Machine-learning estimates, not calculations

crystal, functional, remark, work of separation [J/m²]
Ir(111)–polar orthorhombic hafnia-type ZrO₂(100) interface, estimated r²SCAN+rVV10, this method failed a lab check: a work of adhesion's change between two substrates, 1.42
Nb₅Se₄(110) deposited on TaB(111), estimated r²SCAN+rVV10, -, 2.08
hexagonal Co(0001) deposited on FeCo(110), estimated r²SCAN+rVV10, -, 4.89
Ag₂BaSnS₄(100) deposited on La₂O₂Se(0001), estimated r²SCAN+rVV10, -, 0.57
BaAg₅(0001) deposited on YB₄(110), estimated r²SCAN+rVV10, -, 2.47
Pm-3m RuAl(110) on Pm-3m NbO(100), estimated r²SCAN+rVV10, -, 4.52
I41/amd Mo2N(101) on P42/mnm TaO2(100), estimated r²SCAN+rVV10, -, 2.52
Cd(10-11) deposited on Ta₂C(10-10), estimated r²SCAN+rVV10, -, 3.1
Ti(0001) on YB2(10−11) (aluminium diboride structure), estimated r²SCAN+rVV10, "this method has passed no lab check, and failed one on pairs that react", 3.48
Ni₂Si(001) deposited on CaPtF₆(11-20), estimated r²SCAN+rVV10, this method failed a lab check: work of separation, 1.57
TaC(100) deposited on W₅Si₃(100), estimated r²SCAN+rVV10, -, 2.02
NdMg₂(111) deposited on rhombohedral MoS₂(0001), estimated r²SCAN+rVV10, this method failed a lab check: work of separation, 1.29
Al(111) deposited on NdHg(110), estimated r²SCAN+rVV10, -, 1.82
YGe(010) deposited on SrRuO₃(100), estimated r²SCAN+rVV10, -, 2.61
I4/m Nb4N5(100) on P42/ncm AuI(001), estimated r²SCAN+rVV10, this method failed a lab check: work of separation, 0.94
BaAg₂(112) deposited on FeAl₃Si₂(001), estimated r²SCAN+rVV10, -, 2.29
I4/mmm Pt2Si(100) on Pnma La2TiO5(100), estimated r²SCAN+rVV10, this method failed a lab check: work of separation, 1.71
Y₃Ge₅(011) deposited on Co₂Al₉(011), estimated r²SCAN+rVV10, -, 2.12
Al(111)–Sr-terminated SrZrO₃(010) interface, estimated r²SCAN+rVV10, this method failed a lab check: a work of adhesion's change between two substrates, 1.11
HfTe₃(001) deposited on Ta(110), estimated r²SCAN+rVV10, -, 2.4
Fd-3m HfMo2(111) on P4/mmm FePt(100), estimated r²SCAN+rVV10, -, 4.88
Rb₂Se(110) deposited on ZnF₂(100), estimated r²SCAN+rVV10, -, 0.82
Nb(110)–CaWO₄(112) interface, estimated r²SCAN+rVV10, this method failed a lab check: a work of adhesion's change between two substrates, 1.53
Nb₃Si₂(100) deposited on Pd₇Se₄(010), estimated r²SCAN+rVV10, -, 3.72